ML-DFT (r2SCAN) predicts that VMo₃AuO₁₁ (No. 2) has a static permittivity of 12. ML-DFT (r2SCAN) gives LaCrO₄(OH) (No. 14) a static permittivity of 12. ML-DFT (r2SCAN) gives MnAlSi (No. 62) a static permittivity of 44. ML-hybrid DFT (HSE06) predicts that Ca16TiGe15O48 (P-1) has a static permittivity of 25. ML-DFT (r2SCAN) gives Cd₂GeS₄ (No. 121) a static permittivity of 8. ML-DFT (r2SCAN) gives La3MnFeS7 (P63) a static permittivity of 20. ML-DFT (r2SCAN) predicts that BaGa2O4 (Cmcm) has a static permittivity of 19. ML-DFT (r2SCAN) predicts that RbSbO2 (Pbcm) has a static permittivity of 9. ML-r²SCAN and r²SCAN+rVV10 predicts that BaMgAsF (No. 129) has a static permittivity of 13. ML-r²SCAN and HSE06 gives CaCuTi₂O₆ (No. 15) a static permittivity of 13. ML-r²SCAN+U and HSE06 predicts that Co(BCl₄)Cl (No. 15) has a static permittivity of 4.3. ML-r²SCANh gives Ba₅SrTe₄S₈ (No. 8) a static permittivity of 16. ML-r²SCAN and r²SCAN+rVV10 gives Mg21Be3Hg8Se32 (P-43m) a static permittivity of 10. ML-DFT (r2SCAN) gives Sr₈Ti₃Ni₈O₂₈ (No. 12) a static permittivity of 32. ML-DFT (r2SCAN) predicts that BaPdRhO₆ (No. 149) has a static permittivity of 19. ML-r²SCAN and r²SCAN+rVV10 gives CsNa₂Ga₂Sn₄AuCl₁₄ (No. 2) a static permittivity of 11.